Estimates, from a fitted model

Columns: ML-estimated bulk modulus [GPa]; ML-estimated formation enthalpy [eV/at.]
CePd₂In₂, 87 -0.74
NiHfCuC, 183 -0.48
GdPd₃B₀.₄₀₄₈Si₀.₀₃₅₂, 146 -0.8
Si₂.₉₇Sn₀.₀₃N₄, 250 -1.2
monoclinic CaP₂ (No. 11), 51 -0.9
InSiNb, 129 -0.39
BIr₂Pd₂, 257 -0.16
Au₀.₁₇Pd₀.₈₃Te₂, 63 -0.27
NH₄As₄O₆Cl₀.₈₅I₀.₁₅, 25.0 -1.0
La₀.₇₅Nd₀.₂₅O, 118 -3.1
Mo₀.₇Te₀.₃O₃, 51 -1.6
Ir₀.₁₄Ru₀.₈₆, 323 -0.01
Na₃Si₄, 30.1 -0.06
LiP(GeS3)2, 24.9 -0.56
Zn₀.₇₈Be₀.₂₂Te, 54 -0.56
monoclinic cobalt tetraboride (No. 14), 238 -0.18